Estimates for ideal, clean interfaces

cubic SmRh (111)/cubic MgPd (110) stack / surrogate r2SCAN+rVV10 / work of interfacial separation: 2.54 J/m²
cubic Ni₃Si (110)/cubic Pt (111) stack / surrogate r2SCAN+rVV10 / work of interfacial separation: 4.53 J/m²
tetragonal Hf₅Te₄ (110)/cubic Au (110) stack / surrogate r2SCAN+rVV10 / work of interfacial separation: 1.66 J/m²
cubic Cs₂GeF₆ (110)/cubic NaI (110) stack / surrogate r2SCAN+rVV10 / work of interfacial separation: 0.31 J/m²
Fd-3m SrPd2(100) on P4/nmm SrHCl(001) / surrogate r2SCAN+rVV10 (remark: this method failed a lab check: work of separation) / work of interfacial separation: 0.6 J/m²
hexagonal Ru (101̄1)/orthorhombic LaGaO₃ (110) stack / surrogate r2SCAN+rVV10 (remark: this method failed a lab check: work of separation) / work of interfacial separation: 1.73 J/m²
rhombohedral KErTe₂ (101̄4)/tetragonal PbClF (001) stack / surrogate r2SCAN+rVV10 / work of interfacial separation: 0.35 J/m²
tetragonal Zr₃Ge (100)/tetragonal TiAl (110) stack / surrogate r2SCAN+rVV10 / work of interfacial separation: 3.11 J/m²
tetragonal MoO₂ (001)/orthorhombic InBr (010) stack / surrogate r2SCAN+rVV10 (remark: this method failed a lab check: work of separation) / work of interfacial separation: 0.66 J/m²
hexagonal YB₂ (112̄0)/TiO₂ (101) (P4₂/mnm) stack / surrogate r2SCAN+rVV10 (remark: this method failed a lab check: work of separation) / work of interfacial separation: 1.45 J/m²
hexagonal BaNiO₃ (112̄0)/tetragonal Sr₄P₂O (001) stack / surrogate r2SCAN+rVV10 / work of interfacial separation: 1.41 J/m²
orthorhombic V₃B₄ (112)/hexagonal SrAgP (101̄0) stack / surrogate r2SCAN+rVV10 (remark: this method failed a lab check: work of separation) / work of interfacial separation: 1.02 J/m²
Sn (100) coating on C-terminated Ti₃AlC (111) (antiperovskite structure) / surrogate r2SCAN+rVV10 (remark: this method has passed no lab check, and failed one on pairs that react) / work of separation (WoS): 2.09 J/m²
Pt (001) coating on Ti₂N (110) (anti-rutile structure) / surrogate r2SCAN+rVV10 (remark: this method has passed no lab check, and failed one on pairs that react) / work of separation (WoS): 5.18 J/m²
4H SiC (101̄0)/rhombohedral RbErO₂ (0001) stack / surrogate r2SCAN+rVV10 / work of interfacial separation: 0.49 J/m²
hexagonal Ti₃AlC₂ (0001)/tetragonal MgF₂ (101) stack / surrogate r2SCAN+rVV10 (remark: this method failed a lab check: work of separation) / work of interfacial separation: 1.38 J/m²
hexagonal LiPd (101̄1)/cubic Rh (100) stack / surrogate r2SCAN+rVV10 / work of interfacial separation: 3.57 J/m²
P63/mmc Dy(0001) on Aem2 Ta3S2(010) / surrogate r2SCAN+rVV10 / work of interfacial separation: 2.11 J/m²
Pm-3m LiTl(110) on R-3m PdCoO2(01-12) / surrogate r2SCAN+rVV10 / work of interfacial separation: 1.98 J/m²
I4/mcm Mo5Ge3(100) on Pnma ZrGe(001) / surrogate r2SCAN+rVV10 / work of interfacial separation: 2.21 J/m²
I41/amd Sn(110) on R-3m KTbS2(10-11) / surrogate r2SCAN+rVV10 (remark: this method failed a lab check: work of separation) / work of interfacial separation: 0.59 J/m²
tetragonal NbGa₃ (001)/orthorhombic ZrSi₂ (010) stack / surrogate r2SCAN+rVV10 / work of interfacial separation: 4.23 J/m²
CoAl (110) coating on KTaO₃ (110) (cubic perovskite structure) / surrogate r2SCAN+rVV10 (remark: this method failed a lab check: a work of adhesion's change between two substrates) / work of separation (WoS): 1.08 J/m²
R-3m Bi(0001) on F-43m AlSb(111)B / surrogate r2SCAN+rVV10 (remark: this method failed a lab check: work of separation) / work of interfacial separation: 0.43 J/m²
tetragonal MoO₂ (100)/orthorhombic Si₂N₂O (110) stack / surrogate r2SCAN+rVV10 (remark: this method failed a lab check: work of separation) / work of interfacial separation: 2.92 J/m²
cubic Bi₂Ir₂O₇ (111)/hexagonal Tc (0001) stack / surrogate r2SCAN+rVV10 / work of interfacial separation: 3.43 J/m²
orthorhombic Nb₂C (011)/cubic VIr₃ (110) stack / surrogate r2SCAN+rVV10 / work of interfacial separation: 3.98 J/m²
hexagonal MgB₂ (0001)/monoclinic MoTe₂ (001) stack / surrogate r2SCAN+rVV10 / work of interfacial separation: 0.85 J/m²
I4/mmm NbGa3(001) on P4/mmm TiAl(110) / surrogate r2SCAN+rVV10 / work of interfacial separation: 3.05 J/m²
Nb (110) coating on Si-terminated V₃Si (111) (A15 structure) / surrogate r2SCAN+rVV10 (remark: this method has passed no lab check, and failed one on pairs that react) / work of separation (WoS): 4.38 J/m²
P4/mbm V3B2(100) on P4/mmm BaNb4O6(001) / surrogate r2SCAN+rVV10 / work of interfacial separation: 2.96 J/m²
trigonal SiTe₂ (011̄1)/cubic CaF₂ (110) stack / surrogate r2SCAN+rVV10 (remark: this method failed a lab check: work of separation) / work of interfacial separation: 0.22 J/m²